Predictions of a model fitted to DFT

triclinic Zn₂Hf₅O₁₂ (space group P-1, #2) was studied in ML-r²SCAN (remark: without LO-TO splitting), where its highest phonon wavenumber at q = 0 (without LO–TO splitting) equals 761 cm⁻¹.

hexagonal Si₂H₂S₃ (space group P6₃/m, #176) was studied in ML-r²SCAN+rVV10 (remark: without LO-TO splitting), where its highest phonon wavenumber at q = 0 (without LO–TO splitting) equals 1848 cm⁻¹.

Within ML-r²SCAN, monoclinic AgGa(WO₄)₂ (space group C2/m, #12) (remark: without LO-TO splitting) is found to have a highest phonon wavenumber at q = 0 (without LO–TO splitting) of 966 cm⁻¹.

Within ML-r²SCAN+U, HgCrTi2O6 (space group P42/nmc) (remark: without LO-TO splitting) is found to have a highest phonon wavenumber at q = 0 (without LO–TO splitting) of 803 cm⁻¹.

Within ML-r²SCAN, monoclinic Cu₂HgPbSeO₃ (space group Cm, #8) (remark: without LO-TO splitting) is found to have a highest phonon wavenumber at q = 0 (without LO–TO splitting) of 520 cm⁻¹.

Cs12SrPb2I18 (space group Pmm2) was studied in ML-r²SCAN+rVV10 (remark: without LO-TO splitting), where its highest phonon wavenumber at q = 0 (without LO–TO splitting) equals 123 cm⁻¹.

trigonal Zr₈Al₄C₇S₅ (space group P3m1, #156) was studied in ML-r²SCAN (remark: without LO-TO splitting), where its highest phonon wavenumber at q = 0 (without LO–TO splitting) equals 689 cm⁻¹.

orthorhombic BeSiN₂ (space group Pca2₁, #29) was studied in ML-r²SCANh (remark: without LO-TO splitting), where its highest phonon wavenumber at q = 0 (without LO–TO splitting) equals 995 cm⁻¹.

Within ML-r²SCAN, triclinic Nd₃Al₃SiAg₂GeS₁₄ (space group P-1, #2) (remark: without LO-TO splitting) is found to have a highest phonon wavenumber at q = 0 (without LO–TO splitting) of 540 cm⁻¹.

Within ML-r²SCAN, NiZr2Y4 (space group Cm) (remark: without LO-TO splitting) is found to have a highest phonon wavenumber at q = 0 (without LO–TO splitting) of 182 cm⁻¹.

Within ML-r²SCAN, cubic V₂NiSn (space group Fm-3m, #225) (remark: without LO-TO splitting) is found to have a highest phonon wavenumber at q = 0 (without LO–TO splitting) of 240 cm⁻¹.

Rb2TeF8 (space group Imm2) was studied in ML-r²SCAN (remark: without LO-TO splitting), where its highest phonon wavenumber at q = 0 (without LO–TO splitting) equals 663 cm⁻¹.

orthorhombic HgBeTe₂ (space group Pna2₁, #33) was studied in ML-r²SCAN (remark: without LO-TO splitting), where its highest phonon wavenumber at q = 0 (without LO–TO splitting) equals 449 cm⁻¹.

Within ML-r²SCAN, tetragonal Sr₃La₃MgBi₃Te₄ (space group P4₂mc, #105) (remark: without LO-TO splitting) is found to have a highest phonon wavenumber at q = 0 (without LO–TO splitting) of 204 cm⁻¹.

Within ML-r²SCAN+U, monoclinic Ba₃Hf₂Mn₂NiO₁₂ (space group P2₁/c, #14) (remark: without LO-TO splitting) is found to have a highest phonon wavenumber at q = 0 (without LO–TO splitting) of 778 cm⁻¹.

Within ML-HSE06, Mg9Ni6H12O5F8 (space group Imma) (remark: without LO-TO splitting) is found to have a highest phonon wavenumber at q = 0 (without LO–TO splitting) of 2137 cm⁻¹.